These calculated values have been blurred a little, so none is exact

We ran approximate HSE06 on an As–vacancy defect pair ($\mathrm{As_{Ga}}$–$\mathrm{V_{Ga}}$) in zinc-blende gallium arsenide (remark: As_Ga–v_Ga can rearrange into a lower defect) and found that its E$_c$ − ε(0/-) is 0.78 eV.
When Ta on Hf's site in HfO2 [Pca21] is calculated with approximate HSE06, the E$_c$ − ε(+/0) is 1.47 eV.
We ran approximate HSE06 on a B–P defect pair ($\mathrm{B_{Si}}$–$\mathrm{P_{Si}}$) in sinoite (disilicon dinitride oxide) and found that its E$_c$ − ε(0/2-) is 0.95 eV.
When P on C's site in C [Fd-3m] is calculated with approximate HSE06, the E$_c$ − ε(+/0) is 0.76 eV.